Machine-learning estimates for materials that may not exist (not calculations)

NbW4 (P-3)
functional: ML-r2SCAN
mean sound speed: 3.12 km/s

AgGe$_{2}$Sb$_{3}$ (Cc)
functional: ML-r²SCAN+rVV10
mean sound speed: 2.16 km/s